Estimated by a model fitted to DFT

## sapphire (Al2O3), extra, interstitial Li atom paired with interstitial Li
ML-estimated HSE06 results
remark: shallow levels aren't counted
transition level below conduction band (+2/0): 1.38 eV

## monoclinic HfO2, Be on Hf's site next to interstitial Be
estimated HSE06 results
remark: shallow levels aren't counted
thermodynamic charge transition level (0/-2) from the valence band: 5.05 eV

## HfZrO4 in Pc, Ga at a site normally held by Zr paired with a single B atom replacing Zr at nearest-neighbour distance, an ordered alloy
ML-predicted HSE06 results
remark: shallow levels aren't counted
-2/-4 ionization level above the VBM: 5.32 eV

## β-Ga2O3, C on Ga's site next to interstitial Ga
surrogate HSE06 results
neutral binding energy: 3.3 eV

## 4H-SiC, Se substituting for Si and the P_Si substitutional defect on neighbouring sites
estimated HSE06 results
remark: shallow levels aren't counted
E_C − ε(0/-1): 0.03 eV

## silicon, mobile interstitial Ga [+3]
ML-estimated HSE06 results
migration enthalpy: 1.03 eV

## wurtzite GaN, Hf_Ga substitution next to an extra, interstitial Li atom
ML-estimated HSE06 results
energy lowering upon pairing, Hf_Ga(+1) + Li_i(+1) → Hf_Ga–Li_i(+2): -0.39 eV

## quartz (SiO2) in P3221, Sc on Si's site next to Sn on Si's site
ML-predicted HSE06 results
binding energy (positive if they attract) (Sc_Si(0) + Sn_Si(0) → Sc_Si–Sn_Si(0)): 0.2 eV

## wurtzite AlN in P63mc, nearest-neighbour pair of C substituting for N and one Sr atom in place of a host Al atom
ML-predicted HSE06 results
energy released by the reaction C_N(0) + Sr_Al(0) → C_N–Sr_Al(0): 1.25 eV

## CaF2, interstitial Ga in the +1 charge state, fluorite-type
estimated r2SCAN results
migration barrier: 1.21 eV

## quartz-type GeO2, O-site Ga with an adjacent O vacancy with charge -1
ML-predicted HSE06 results
migration enthalpy: 3.36 eV

## m-ZrO2, Ca_Zr-Zr_i pair
ML-estimated HSE06 results
remark: shallow levels aren't counted
0/-1 level relative to the VBM: 4.65 eV